We used a machine-learned model to estimate what the named method would give for every value below; these are not calculations or measurements. Some random noise has been added.

The relaxed film-substrate work of separation obtained with estimated r2SCAN+rVV10 for the Ir(001)-on-Al2O3(100) (β-gallia structure) interface carrying Cl at 1.00 monolayer coverage (remark: this method failed a lab check: a work of adhesion's change between two substrates) is 0.9 J/m².
Estimated relaxed separation work (lower of the values for leaving the impurity on the film or on the substrate) for W(110) on PtSi(111) (MnP structure) with 6.8 atoms/nm² of H between them (remark: not checked against measurements) (estimated r2SCAN): 2.3 J/m².
Question: For a layer of Rh(001) on a substrate of HfO2(100) (polar orthorhombic hafnia structure) with 6.9 atoms/nm² of H sandwiched between them (remark: not checked against measurements), what is the relaxed work of adhesion in estimated r2SCAN? Answer: 0.7 J/m2.
Applied to TiN(001) bonded to Ru-ended RuSi(111) (caesium chloride structure) with Cl at an areal density of 10.2 nm^-2 in between (remark: not checked against measurements), estimated r2SCAN gives the work of separation as 1.00 J/m².
According to estimated r2SCAN+rVV10, the relaxed separation energy per unit area for Mg(0001) bonded to MgO(001) (rock salt structure) with 8.3 Zr atoms per square nanometre in between (remark: this method failed a lab check: a work of adhesion's change between two substrates) equals 1.3 J/m2.
